Properties predicted by machine learning for known or invented materials (not first-principles results)

LaY<sub>7</sub>Ni<sub>5</sub> [P2<sub>1</sub>2<sub>1</sub>2, orthorhombic] by ML-DFT-r2SCAN -> electron-phonon resistivity at 300 K 179 μΩ-cm
AlP–Al<sub>x</sub>Ga<sub>1−x</sub>P (x = 0.8125) heterointerface grown on Zn<sub>0.5625</sub>Cd<sub>0.4375</sub>Te(001) by ML-HSE06 + spin-orbit coupling (remark: this method failed a lab check) -> conduction band lineup (Al<sub>0.8125</sub>Ga<sub>0.1875</sub>P measured from AlP) 0.0 eV
HfW<sub>2</sub>/O-terminated diamond(001) interface by ML-r2SCAN with HSE06 band edges (remark: this method failed a lab check) -> Schottky barrier to the conduction band 3.3 eV
TiO<sub>2</sub>(110) [P4<sub>2</sub>/mnm] covered by rhombohedral Sb<sub>2</sub>Te<sub>3</sub>(0001), fit 2 by ML-r2SCAN+rVV10 with HSE06 band edges -> valence band lineup (Sb<sub>2</sub>Te<sub>3</sub> measured from TiO<sub>2</sub>) 2.8 eV